At the ML-r²SCAN level, Ba4TiO6 [C2, no. 5] shows a wavenumber ν̃ of the most intense IR line of 428 cm⁻¹.

According to ML-r2SCAN+U and HSE06, GeRuF6 [R-3m] has a wavenumber ν̃ of the most intense IR line of 540 cm⁻¹.

At the ML-r²SCAN level, Ca2SiO4 [Pnma, no. 62] shows a wavenumber ν̃ of the most intense IR line of 862 cm⁻¹.

At the ML-r2SCAN+rVV10 and r2SCAN level, GeAl2TeS3 [P1] shows a wavenumber ν̃ of the most intense IR line of 415 cm⁻¹.

According to ML-r2SCAN+rVV10 and r2SCAN, Tl2MnGeTe2S2 [C2] has a wavenumber ν̃ of the most intense IR line of 322 cm⁻¹.

According to ML-r²SCAN, SrYAl3O7 [Imm2, no. 44] has a wavenumber ν̃ of the most intense IR line of 776 cm⁻¹.

At the ML-r²SCAN level, Ra2MoO5 [C2/m] shows a wavenumber ν̃ of the most intense IR line of 806 cm⁻¹.

At the ML-r2SCAN+U+rVV10 and HSE06 level, Mn(LuF4)2 [C2/m, no. 12] shows a wavenumber ν̃ of the most intense IR line of 321 cm⁻¹.

According to ML-r2SCAN+U and HSE06, O3-Na3Ni2SbO6 has a wavenumber ν̃ of the most intense IR line of 404 cm⁻¹.

At the ML-r²SCAN level, RaTi5O11 [P2_1/c, no. 14] shows a wavenumber ν̃ of the most intense IR line of 284 cm⁻¹.

According to ML-r2SCAN+U and HSE06, FeNbO2F4 [P3m1] has a wavenumber ν̃ of the most intense IR line of 589 cm⁻¹.

According to ML-r2SCAN+rVV10 and r2SCAN, Ag2Y2TeSe3 [C2, no. 5] has a wavenumber ν̃ of the most intense IR line of 165 cm⁻¹.